The numbers that follow are not calculations or measurements: all are machine-learned estimates of what the specified method would give. Some random noise has been added.

Surrogate r2SCAN+rVV10 relaxed work of separation for the Sn(100)/PtSi(111) interface with an amount of Cl equivalent to 1 ML (remark: this method has passed no lab check, and failed one on pairs that react): 0.6 J/m^2.
For the S interstitial at the interface of Gd on SiGe(110) (remark: an idealized interface), we find the surrogate r2SCAN minimum segregation energy (interface minus semiconductor interior, at the most favourable site) to be -6.3 eV.
The surrogate r2SCAN result for the work of separation (relaxed separated slabs minus the joined interface, per unit area, with the impurity on its preferred side) of a layer of Ag(111) on a substrate of Ta-terminated ε-TaN-structured TaN(0001) with Mn at 1/2 monolayer coverage sandwiched between them (remark: not checked against measurements) is 2.6 J/m^2.
The surrogate HSE06 prediction for the pairing energy for neutral defects (energy cost of separating the pair) of a vacant Al site adjacent to Ag replacing La in rhombohedral perovskite lanthanum aluminium oxide is -0.99 eV.
As for Sb on a host lattice site at the interface of PdH on Si(111) (remark: an idealized interface), the energy of segregation (dopant at the optimal interface site minus dopant in the semiconductor) with surrogate r2SCAN comes out at -0.9 eV.
For the interface segregation energy for a substitutional Al atom sitting between the V$_5$Si$_3$ film and the SiGe(001) surface (remark: an idealized interface), the surrogate r2SCAN value is -0.45 eV.
If you need the sequential binding energy (energy with which the preformed neutral cluster holds one further neutral interstitial) for the vacancy-centred Ga2V cluster in α-Ge with the Al_i defect attached, surrogate HSE06 gives about 4.62 eV.
The surrogate r2SCAN+rVV10 separation energy per unit area (after relaxation, impurity kept on the side that minimizes the energy) for the Ru(0001)/PdCoO$_2$(01$\bar{1}$2) boundary decorated with a sheet density of 1.0e15 N atoms per cm² (remark: this method has passed no lab check, and failed one on pairs that react) is 1.91 J/m^2.
The value we adopt for the surrogate r2SCAN solute segregation energy (energy with the dopant at its preferred interface site less that with it in the semiconductor) of Nb at an interstitial site sitting between the Cd film and the Si(001) surface (remark: an idealized interface) is about -0.7 eV.
Within the surrogate HSE06 approximation, the E_bind (isolated defects minus complex) for neutral defects for Ge on Si's site next to Se on Si's site in diamond cubic Si (Fd-3m) takes the value 0.3 eV.
For the binding energy (neutral pair from neutral constituents, positive means attraction) for a pair made of a magnesium atom occupying a zinc lattice site and a hydrogen atom occupying a sulfur lattice site in zinc-blende ZnS (F-43m, #216), the surrogate HSE06 value is 0.6 eV.
In surrogate r2SCAN, the bulk-to-interface transfer energy (dopant energy at the best interface site minus that in the semiconductor) associated with Te on the Si sublattice placed at the CrGe-on-Si(111) interface (remark: an idealized interface) is about -1.95 eV.
Density functional theory with surrogate r2SCAN+rVV10 puts the work of separation (relaxed, with the impurity staying on whichever surface gives the lower energy) for Os(0001) on ZrO2-terminated BaZrO$_3$(001) with 0.82 ML of N between them (remark: this method failed a lab check: a work of adhesion's change between two substrates) at about 0.60 J/m^2.
Result for a strontium–lanthanum defect pair (Sr<sub>Al</sub>–La<sub>Al</sub>) in wurtzite AlN, surrogate HSE06 level, pairing energy for neutral pair from neutral constituents (> 0 is attractive): about -0.1 eV.
For the total neutral-cluster binding energy of a vacancy with one N and one In on neighbouring lattice sites in diamond-cubic germanium, surrogate HSE06 yields 3.19 eV.
